These calculated values have been blurred a little, so none is exact

- wurtzite AlN, Be-on-Al substitution and S at a site normally held by N side by side: approximate HSE06 binding energy (attraction positive) for Be_Al(-1) + S_N(+1) → Be_Al–S_N(0) 1.35 eV
- HfZrO4 (Pc), W occupying one Hf site directly beside a single Zr vacancy, an ordered alloy: approximate HSE06 (remark: some electrons of W_Hf–v_Zr(-7) may be the host's own; W_Hf–v_Zr(-7) may not be converged; a level of W_Hf–v_Zr may be missing) -4/-7 level, VBM-referenced 5.59 eV
- molybdenite (MoS2) (P63/mmc), extra H atom between lattice sites next to interstitial H: approximate HSE06 binding energy in the neutral charge state 2.49 eV
- monoclinic ZrO2 (P21/c), nearest-neighbour configuration of the V_O defect and a vacancy left by a missing O atom: approximate HSE06 association energy for v_O(+2) + v_O(+2) → v_O–v_O(+4) -0.4 eV
- α-Al2O3, Ga_Al-N_O complex: approximate HSE06 +2/+1 level, VBM-referenced 0.82 eV
- silicon, complex of substitutional platinum on the silicon sublattice and tellurium at a silicon site: approximate HSE06 charge-neutral pair binding energy 1.3 eV
- α-quartz SiO2, substitutional Al on the Si site in the first coordination shell of interstitial H: approximate HSE06 (remark: Al_Si–H_i(-2) is lower with its parts further apart) binding energy (positive if they attract) (Al_Si(-1) + H_i(-1) → Al_Si–H_i(-2)) -1.03 eV
- monoclinic Ga2O3, nearest-neighbour pair of the Cl_O substitutional defect and one Zr atom in place of a host Ga atom: approximate HSE06 binding energy with pair and constituents neutral -0.55 eV
- alpha-quartz GeO2 (P3121), Al on the Ge site: approximate HSE06 transition level above valence band (+1/0) 0.5 eV
- monoclinic HfO2 (P21/c), Mg in place of one Hf atom paired with Ta replacing a Hf atom: approximate HSE06 pair binding energy at total charge -1 0.84 eV
- 4H-SiC, S replacing a C atom: approximate HSE06 position of the +2/+1 level above the VBM 2.95 eV
- 2H-WSe2 (P63/mmc), interstitial H: approximate HSE06 +1/0 thermodynamic level (from VBM) 1.06 eV